Estimated by a model fitted to DFT

* ruthenium(0001) [P63/mmc]/boron suboxide (0001) [R-3m]: surrogate r²SCAN+rVV10 (remark: this method failed a lab check: work of separation) ideal work of separation (W_sep) 4.67 J/m²
* LaZn5(0001) [P6/mmm]/Ti5Al2C3(0001) [R-3m]: surrogate r²SCAN+rVV10 ideal work of separation (W_sep) 4.06 J/m²
* V3Sb(110) [Pm-3n]/lanthanum dihydride (111) [Fm-3m]: surrogate r²SCAN+rVV10 ideal work of separation (W_sep) 2.42 J/m²
* holmium monotelluride (100) [Fm-3m]/vanadium nitride (100) [Fm-3m]: surrogate r²SCAN+rVV10 ideal work of separation (W_sep) 1.18 J/m²
* Pt2B(0001) [P63/mmc]/Cu3Au(111) [Pm-3m]: surrogate r²SCAN+rVV10 ideal work of separation (W_sep) 3.74 J/m²
* BaAg5(0001) [P6/mmm]/nickel(111) [Fm-3m]: surrogate r²SCAN+rVV10 ideal work of separation (W_sep) 2.53 J/m²
* dimolybdenum carbide (111) [Pbcn]/gold(100) [Fm-3m]: surrogate r²SCAN+rVV10 ideal work of separation (W_sep) 3.25 J/m²
* tantalum nitride (11-20) [P-6m2]/sodium nitrate (0001) [R-3c]: surrogate r²SCAN+rVV10 (remark: this method failed a lab check: work of separation) ideal work of separation (W_sep) 3.41 J/m²
* iron(110) [Im-3m]/V3Sb(110) [Pm-3n]: surrogate r²SCAN+rVV10 ideal work of separation (W_sep) 5.35 J/m²
* I4/mmm Gd2BiO2(103) on Fm-3m Co2MnGa(110): surrogate r²SCAN+rVV10 ideal work of separation (W_sep) 1.77 J/m²
* niobium arsenide (001) [I41md]/Hf2N2S(01-11) [P-3m1]: surrogate r²SCAN+rVV10 (remark: this method failed a lab check: work of separation) ideal work of separation (W_sep) 2.51 J/m²
* cobalt distannide (100) [I4/mcm]/silver indium sulfide (110) [I-42d]: surrogate r²SCAN+rVV10 (remark: this method failed a lab check: work of separation) ideal work of separation (W_sep) 0.75 J/m²